Estimates, from a fitted model

# ML-estimated energy gap [electron-volts]; ML-estimated thermal expansion coefficient [10⁻⁶/K]; ML-estimated Debye temperature [K]; ML-estimated volume per atom V₀ [Å³ per atom]; ML-estimated total thermal conductivity [W/(m K)]
P₀.₉₄As₀.₀₆: 0.47 10 307 20.4 9.5
BaMg2OsBr8: 2.40 23 148 29.1 0.63
SbSe₀.₉₉S₀.₀₁: 0.74 19 189 27.5 0.88
HgS₀.₆₆Se₀.₃₄: 0.67 6.8 155 25.9 0.77
Ca2ZnO2Br2: 4.49 18 286 19.02 2.43
Cr₀.₈₅V₀.₁₅NiO₄: 1.52 10 482 11.62 4.43
Hg1 La2 Te4: 0.93 11 161 34.0 0.69
EuCu2Sn0.95Ge0.05Se4: 1.57 11 204 24.6 1.12